Predictions of a model fitted to DFT for materials that may not exist (not first-principles results):

[ML-HSE06] Pb2GeCrO6 in R3m: predicted band-gap energy (incl. SOC) = 1.88 eV
[ML-r2SCAN] Pd8Ga2As in P4/mmm: predicted band-gap energy (incl. SOC) = 0.00 eV
[ML-HSE06] Ba24GeSi7O40 in I-4m2: predicted band-gap energy (incl. SOC) = 4.76 eV
[ML-r2SCAN] Hf3TiAg2C2 in Cmm2: predicted band-gap energy (incl. SOC) = 0.00 eV
[ML-HSE06] C7H5Br2NS2 in P212121: predicted band-gap energy (incl. SOC) = 3.51 eV
[ML-HSE06] NaCrW2O8 in P2/c: predicted band-gap energy (incl. SOC) = 3.88 eV
[ML-HSE06] Lu4ZnSi2HgO12 in C2/c: predicted band-gap energy (incl. SOC) = 4.02 eV
[ML-HSE06] Ba2AgReO6 in I4/m: predicted band-gap energy (incl. SOC) = 2.37 eV
[ML-r2SCANh] Zn16ReAs7N24 in Pm: predicted band-gap energy (incl. SOC) = 1.54 eV
[ML-r2SCAN] Ca3Sn2Au in Ccc2: predicted band-gap energy (incl. SOC) = 0.00 eV
[ML-r2SCAN+rVV10] K3Na2TaMn3Po8 in I-42m: predicted band-gap energy (incl. SOC) = 0.80 eV
[ML-r2SCAN+rVV10] InGe2Sb in Pmmn: predicted band-gap energy (incl. SOC) = 0.00 eV
[ML-r2SCAN] Tm5AuGa2 in I4/mcm (remark: 4f levels left out): predicted band-gap energy (incl. SOC) = 0.00 eV
[ML-r2SCAN+rVV10] KBaPaSe4 in I4mm: predicted band-gap energy (incl. SOC) = 0.97 eV
[ML-r2SCAN+rVV10] Cs3K2Sb3Au4 in Cm: predicted band-gap energy (incl. SOC) = 1.02 eV
[ML-HSE06] CsCrTeS4 in C2: predicted band-gap energy (incl. SOC) = 2.17 eV